Approximate values from a learned model:

[ML-r²SCAN] SrCa2Ge3O9 (P-1), (010) surface plane, from the bulk band edges: E_vac − E_VBM = 6.8 eV
[ML-HSE06] radium zinc tantalum oxide Ra3ZnTa2O9 (P-3m1), (10-11) surface plane, from the bulk band edges: E_vac − E_VBM = 6.1 eV
[ML-HSE06] silver niobium fluoride AgNb2F12 (P-1), (001) surface plane, from the bulk band edges: E_vac − E_VBM = 11.0 eV
[ML-HSE06] AlVSi7O18 (P1), (1-10) surface plane, from the bulk band edges: E_vac − E_VBM = 9.1 eV
[ML-r²SCAN] low-temperature Ru2Ge3, (010) surface plane, from the bulk band edges: E_vac − E_VBM = 4.4 eV
[ML-HSE06] AgAlTeS (Cc), (010) surface, from the bulk band edges: E_vac − E_VBM = 6.1 eV
[ML-r²SCAN] potassium silver selenide KAg3Se2 (Fd-3m), (110) surface plane, from the bulk band edges: E_vac − E_VBM = 4.8 eV
[ML-r²SCAN] La2As4O9 (P-1), (01-3) surface plane, from the bulk band edges: E_vac − E_VBM = 6.0 eV
[ML-r2SCAN+U] elpasolite Rb2KFeF6, (111) surface plane, from the bulk band edges: E_vac − E_VBM = 5.4 eV
[ML-r2SCAN+U] Ca6BiFe(BO3)6 (I-4), (114) surface plane, from the bulk band edges: E_vac − E_VBM = 5.8 eV
[ML-HSE06] thallium titanium oxide Tl2TiO5 (Pnma), (101) surface plane, from the bulk band edges: E_vac − E_VBM = 7.4 eV
[ML-r²SCAN] iron silver gold fluoride FeAg2Au3F16 (C2), (100) surface plane, from the bulk band edges: E_vac − E_VBM = 8.3 eV